The following values are all machine-learning estimates of the named functional's results, rather than calculations or measurements. Some random noise has been added.

For the In(Ge)–Li(Si) center in zinc-blende Si0.5Ge0.5 (long-range-ordered alloy), surrogate HSE06 gives the binding energy of the complex for neutral pair from neutral constituents (energy cost of separating the pair) as about 1.2 eV.
The table lists the surrogate r2SCAN work of separation (relaxed, with the impurity staying on whichever surface gives the lower energy) for niobium(110) on Ta-ended ditantalum boride (001) with S at 2/3 monolayer coverage between them (remark: not checked against measurements) as about 2.5 J m⁻².
Result for a carbon substitutional on zinc neighboring a silicon substitutional on sulfur (CZn–SiS) in zinc blende ZnS (F4̄3m), surrogate HSE06 level, binding energy (positive if they attract) (between neutral defects): 4.97 eV.
Based on surrogate HSE06, the binding energy (positive if they attract) (between neutral defects) for Cuᵢ-Bᵢ in alpha-aluminum(III) oxide (No. 167) is estimated at 0.97 eV.
The binding energy Eb for neutral defects (energy released on pairing) for Ti on Ga's site next to interstitial C in wurtzite GaN (P63mc), according to surrogate HSE06, is 1.8 eV.
The entry for interstitial Cl next to interstitial Cr in diamond-cubic Ge (Fd-3m) records the surrogate HSE06 binding energy (positive if they attract) (between neutral defects) as about 0.16 eV.
Within the surrogate r2SCAN approximation, the segregation energy for an extra Ag atom between lattice sites at the boundary between silicon(110) and a film of Er3Si5 (remark: an idealized interface) takes the value about -2.84 eV.
Method: surrogate HSE06; property: binding energy (neutral defects, positive if bound); structure: the Cd–Ag complex (Cd$_{\mathrm{Ge}}$–Ag$_{\mathrm{Ge}}$) in zinc-blende Si$_{0.5}$Ge$_{0.5}$ (chemically ordered alloy); value: about 0.3 eV.
The surrogate HSE06 prediction for the binding energy of the complex (positive if bound) for neutral pair from neutral constituents of an indium–aluminum defect pair (In<sub>Ti</sub>–Al<sub>i</sub>) in rutile titania (P4<sub>2</sub>/mnm, no. 136) is 3.5 eV.
The value we adopt for the surrogate HSE06 incremental binding energy (separate cluster and interstitial minus the combined complex, all neutral) of diamond cubic Si containing one Co atom in an interstitial position attached to a dopant-vacancy complex of composition N3V is about 1.08 eV.
For the Cr–Fe complex (Crᵢ–Fe_Ge) in diamond-cubic Ge (Fd3̄m), surrogate HSE06 gives the E_bind for neutral pair from neutral constituents (> 0 is attractive) as 2.50 eV.
The binding energy (positive if they attract) (between neutral defects) for V_La–Sb_O in rhombohedral perovskite LaAlO3, according to surrogate HSE06, is about 7.1 eV.
Within surrogate HSE06, the E_bind (energy cost of separating the pair) for neutral defects for a vanadium substitutional on La paired with a vacancy on the Al sublattice in rhombohedral lanthanum aluminum oxide (R3̄c, #167) comes to 5.48 eV.
Next is a single Bi atom replacing Si at the interface of silicon(001) with an overlayer of a-HfSiO4 (remark: an idealized interface; a learned potential made the glass), where surrogate r2SCAN puts the segregation energy (best interface site versus semiconductor bulk, negative values favour pile-up) at -0.7 eV.
In the surrogate r2SCAN description of an interstitial Ta atom where Ir2Si meets silicon(111) (remark: an idealized interface), the dopant segregation energy is -3.12 eV.
We consider one P atom in place of a host Si atom at the interface of silicon(110) with an overlayer of zirconium monosilicide (remark: an idealized interface), for which the surrogate r2SCAN segregation energy (final minus initial energy as the dopant leaves the semiconductor interior for the best interface site) is -1.2 eV.
Modelling the (F_Ge + Cu_Ge) complex in Ge (germanium) with surrogate HSE06, one finds that the Eb (positive means attraction) for neutral defects is 1.2 eV.
With exchange and correlation described by surrogate r²SCAN+rVV10, the work of separation (relaxed, with the impurity staying on whichever surface gives the lower energy) for gold(111) on PdCoO2(01-12) with 1.0e15 atoms/cm² of Mg trapped beneath the film (remark: this method has passed no lab check, and failed one on pairs that react) is 2.97 J m⁻².
